Machine-learning estimates, not calculations

{"compound": "ZnCN2(110) (I-42d) with a TiNiSn(110) (F-43m) overlayer", "method": "ML-estimated r²SCAN+rVV10", "work of separation [J/m²]": 1.31}
{"compound": "Ti2O(0001) (P-3m1) with a Cr3Si(110) (Pm-3n) overlayer", "method": "ML-estimated r²SCAN+rVV10", "work of separation [J/m²]": 5.47}
{"compound": "Pd3P2S8(0001) (P-3m1) with a Pt2Ge3(100) (Pnma) overlayer", "method": "ML-estimated r²SCAN+rVV10", "remark": "this method failed a lab check: work of separation", "work of separation [J/m²]": 0.73}
{"compound": "V(110) on Ca-ended CaTiO3(010) (orthorhombic perovskite structure)", "method": "ML-estimated r²SCAN+rVV10", "remark": "this method failed a lab check: a work of adhesion's change between two substrates", "work of separation [J/m²]": 1.7}
{"compound": "ZrTe3(001) (P21/m) with a WB(001) (I41/amd) overlayer", "method": "ML-estimated r²SCAN+rVV10", "work of separation [J/m²]": 0.91}
{"compound": "CoPt(100) (P4/mmm) with a Co2Si(001) (Pnma) overlayer", "method": "ML-estimated r²SCAN+rVV10", "work of separation [J/m²]": 5}
{"compound": "Ag3Sn(100) (Pmmn) with a ScPd3(100) (Pm-3m) overlayer", "method": "ML-estimated r²SCAN+rVV10", "work of separation [J/m²]": 2.67}
{"compound": "CrO2(110) (P42/mnm) with a Ru(0001) (P63/mmc) overlayer", "method": "ML-estimated r²SCAN+rVV10", "work of separation [J/m²]": 1.92}
{"compound": "Cd(0001) (P63/mmc) with a ThP(100) (Fm-3m) overlayer", "method": "ML-estimated r²SCAN+rVV10", "work of separation [J/m²]": 1.14}
{"compound": "R-3m Y2C(10-14) on Fm-3m BaF2(110)", "method": "ML-estimated r²SCAN+rVV10", "remark": "this method failed a lab check: work of separation", "work of separation [J/m²]": 0.68}
{"compound": "Nb2GaC(0001) (P63/mmc) with a Pd7Se2(001) (P21/c) overlayer", "method": "ML-estimated r²SCAN+rVV10", "work of separation [J/m²]": 4.17}
{"compound": "Fddd TiSi2(001) on R-3 SbI3(0001)", "method": "ML-estimated r²SCAN+rVV10", "remark": "this method failed a lab check: work of separation", "work of separation [J/m²]": 0.7}
{"compound": "LiPb(10-11) (R-3m) with a TiIr3(100) (Pm-3m) overlayer", "method": "ML-estimated r²SCAN+rVV10", "work of separation [J/m²]": 3.29}
{"compound": "Fm-3m LaH2(111) on Cmcm HfTe5(010)", "method": "ML-estimated r²SCAN+rVV10", "work of separation [J/m²]": 1.41}
{"compound": "CuPd(110) on PdSi(111) (MnP structure)", "method": "ML-estimated r²SCAN+rVV10", "remark": "this method has passed no lab check, and failed one on pairs that react", "work of separation [J/m²]": 3.12}
{"compound": "FeCo(110) (Pm-3m) with a Hf5Al3N(10-10) (P63/mcm) overlayer", "method": "ML-estimated r²SCAN+rVV10", "work of separation [J/m²]": 4.33}
{"compound": "NbB2(0001) (P6/mmm) with a ThTe(111) (Pm-3m) overlayer", "method": "ML-estimated r²SCAN+rVV10", "work of separation [J/m²]": 3.92}
{"compound": "C2/m Ti8Se3(001) on R-3m SrCN2(01-12)", "method": "ML-estimated r²SCAN+rVV10", "remark": "this method failed a lab check: work of separation", "work of separation [J/m²]": 1.08}
{"compound": "Ga4GeO8(20-1) (C2/m) with a ScB12(111) (Fm-3m) overlayer", "method": "ML-estimated r²SCAN+rVV10", "remark": "this method failed a lab check: work of separation", "work of separation [J/m²]": 1.19}
{"compound": "ZrW2(110) (Fd-3m) with a NdPt2(100) (Fd-3m) overlayer", "method": "ML-estimated r²SCAN+rVV10", "work of separation [J/m²]": 4.47}
{"compound": "PtSn(10-11) (P63/mmc) with a Pt(110) (Fm-3m) overlayer", "method": "ML-estimated r²SCAN+rVV10", "work of separation [J/m²]": 3.5}
{"compound": "ScRh3(110) (Pm-3m) with a Fe3Si(110) (Fm-3m) overlayer", "method": "ML-estimated r²SCAN+rVV10", "work of separation [J/m²]": 4.64}
{"compound": "Al(001)/Sr-terminated cubic perovskite-type SrVO3(001) interface", "method": "ML-estimated r²SCAN+rVV10", "remark": "this method has passed no lab check, and failed one on pairs that react", "work of separation [J/m²]": 0.77}
{"compound": "TiSi(110) (Pnma) with an Ir2Si(100) (Pnma) overlayer", "method": "ML-estimated r²SCAN+rVV10", "work of separation [J/m²]": 4.92}
{"compound": "Ge2ON2(110) (Cmc21) with a SrTl(110) (Pm-3m) overlayer", "method": "ML-estimated r²SCAN+rVV10", "remark": "this method failed a lab check: work of separation", "work of separation [J/m²]": 2.41}
{"compound": "CoGe2(110) (Cmce) with a VB(111) (Cmcm) overlayer", "method": "ML-estimated r²SCAN+rVV10", "work of separation [J/m²]": 3.8}
{"compound": "HoHg(111) (Pm-3m) with a Ti2InN(0001) (P63/mmc) overlayer", "method": "ML-estimated r²SCAN+rVV10", "work of separation [J/m²]": 3.16}
{"compound": "Hf(0001)/Zr-terminated orthorhombic perovskite-type CaZrO3(010) interface", "method": "ML-estimated r²SCAN+rVV10", "remark": "this method failed a lab check: a work of adhesion's change between two substrates", "work of separation [J/m²]": 2.18}
{"compound": "Na2O(111) (Fm-3m) with a LiH(100) (Fm-3m) overlayer", "method": "ML-estimated r²SCAN+rVV10", "work of separation [J/m²]": 0.37}
{"compound": "MgPdF6(01-12) (R-3) with a Nb2O5(100) (C2/c) overlayer", "method": "ML-estimated r²SCAN+rVV10", "work of separation [J/m²]": 0.63}
{"compound": "I-4 Ni3P(110) on I4/mmm Y2BiO2(101)", "method": "ML-estimated r²SCAN+rVV10", "work of separation [J/m²]": 1.36}
{"compound": "SrMg(100) (Pm-3m) with a Ta2AlC(0001) (P63/mmc) overlayer", "method": "ML-estimated r²SCAN+rVV10", "work of separation [J/m²]": 2.64}